# Output of a DFT surrogate for materials that may not exist

Q: What does ML-DFT (r2SCAN) give for Ca2Cu2Zn3 (C2/m)?
A: The luminous transmittance of a 10 nm thick film is 38.3 %.

Task: estimate the ML-DFT (r2SCAN) result for Y5Sc5Pd8Rh2 (P4/mmm).
Answer: luminous transmittance of a 10 nm thick film 48.1 %

Task: estimate the ML-r²SCAN+rVV10 result for Ba2Ni2Si (R-3m).
Answer: luminous transmittance of a 10 nm thick film 40.7 %

Task: estimate the ML-DFT (r2SCAN) result for ZrNiAuAl (P63mc).
Answer: luminous transmittance of a 10 nm thick film 21.7 %

Task: estimate the ML-DFT (r2SCAN) result for Y3AlBi (C2/m).
Answer: luminous transmittance of a 10 nm thick film 31.9 %

Task: estimate the ML-DFT (r2SCAN) result for Mg16Sc32Sn8Sb7H (Amm2).
Answer: luminous transmittance of a 10 nm thick film 30.4 %

Task: estimate the ML-DFT (r2SCAN) result for Mg4Pd5Ga (P4/mmm).
Answer: luminous transmittance of a 10 nm thick film 45.3 %

Task: estimate the ML-DFT (r2SCAN) result for WCr5 (Cmmm).
Answer: luminous transmittance of a 10 nm thick film 11.4 %